Estimates for ideal, clean interfaces

cubic YPd$_3$(111)/cubic Na$_2$Se(111) junction by estimated r²SCAN+rVV10 (remark: this method failed a lab check: work of separation) -> work of separation 0.75 J/m²